Neural-network predictions for materials that may not exist:

Calculations on germanium-antimony-selenium glass (8 at.% Ge, 6 at.% Sb and 86 at.% Se) with ML-r²SCAN+D3 (remark: a learned potential made the glass) yield a formation energy E$_{f}$ of 0.00 eV atom⁻¹. With ML-r²SCAN+U, we obtain for SrYMnTiO6 (P1) an electron band mass of 1.31 m₀. With ML-DFT (r2SCAN), we obtain for Ni3Ta on amorphous HfO2 (remark: a learned potential made the glass; this method failed a lab check) an effective metal work function of 4.10 eV. Calculations on Si$_{22.8}$Zn$_{10.1}$Al$_{4.5}$O$_{62.5}$ glass with ML-r²SCAN with HSE06's shift (remark: a learned potential made the glass; this method failed a lab check) yield an estimated Tauc gap of 4.82 eV. Calculations on In0.3125Ga0.6875As0.375Sb0.625/In0.4375Al0.5625As on GaSb(001) with ML-HSE06 + spin-orbit coupling (remark: this method failed a lab check) yield a conduction band offset ΔE$_{c}$ (positive if lower in the first layer) of 0.23 eV. Calculations on CaPd$_{2}$Cd (I4/mmm) with ML-DFT (r2SCAN) yield a plasma energy ħω_p of 5.45 eV. With ML-r²SCAN+rVV10, we obtain for B$_{45.5}$Nb$_{2.9}$O$_{3.6}$N$_{48}$ glass (remark: a learned potential made the glass) a modulus of elasticity of 154 GPa. With ML-r²SCAN+rVV10, we obtain for Sr$_{2}$GeSe$_{3}$ (Cm) a G of 22.4 GPa.